| formula | symmetry | method | result |
|---|---|---|---|
| K2 Na1 O4 Pa1 | P2/m | ML-r2SCAN, quasi-harmonic to first order | mean linear thermal expansion coefficient at room temperature from r2SCAN 18.2 10⁻⁶/K |
| Cr2 V6 W1 | P-1 | ML-r2SCAN, quasi-harmonic to first order | mean linear thermal expansion coefficient at room temperature from r2SCAN 8.1 10⁻⁶/K |
| Cr9 Ge1 O22 Rb4 Ru3 | P-1 | ML-r2SCAN, quasi-harmonic to first order | mean linear thermal expansion coefficient at room temperature from r2SCAN 7.4 10⁻⁶/K |
| Fe4 Ir1 Si1 Ta2 | P4/mmm | ML-r2SCAN+rVV10, quasi-harmonic to first order | mean linear thermal expansion coefficient at room temperature from r2SCAN 6.9 10⁻⁶/K |
| Al6 K9 Mg1 Na1 Sb10 | Pm | ML-r2SCAN+rVV10, quasi-harmonic to first order | mean linear thermal expansion coefficient at room temperature from r2SCAN 19.0 10⁻⁶/K |
| C1 Nb1 Se2 V1 | P3m1 | ML-r²SCAN | αV/3 at room temperature 9.6 10⁻⁶/K |
| V3InN | Pm-3m | ML-r²SCAN | αV/3 at room temperature 8.5 10⁻⁶/K |
| K2HfReO6 | R-3m | ML-r²SCAN | αV/3 at room temperature 9.9 10⁻⁶/K |